Neural-network predictions for possibly hypothetical materials (not calculations)

[ML-r2SCAN meta-GGA] Mn19Fe12Co4Ru2 in Cmmm: formation energy = 0.00 eV per atom
[ML-HSE06 with spin–orbit coupling] gallium arsenide–Al₀.₅In₀.₅As heterointerface on a (001) InP substrate (remark: this method failed a lab check): electron barrier from the first layer into the second = 0.29 eV
[ML-r2SCAN meta-GGA] CuMgSr₆O₈ in P1: mean electron effective mass = 13.7 electron masses
[ML-r2SCAN+rVV10] niobium phosphide (103) [I4₁md] grown on indium phosphide (111)B [F4̄3m] (remark: this method failed a lab check): work of separation = 1.58 J/m²
[ML-r2SCAN+rVV10] I4/mcm Zr2Ni(211) on R-3m BaGeF6(11-20) (remark: this method failed a lab check): work of separation = 1.21 J/m²
[ML-r2SCAN with HSE06 band edges] pentatantalum trisilicide deposited on gallium phosphide (001) (remark: this method failed a lab check): electron barrier = 1.13 eV
[ML-r2SCAN meta-GGA] La₂NSeI in I4̄m2, for T = 300 K: isotopically pure lattice thermal conductivity = 2.50 W/(m K)
[ML-r2SCAN meta-GGA] CoGdP₂ in P4/nmm, (102) surface plane: work function = 4.05 eV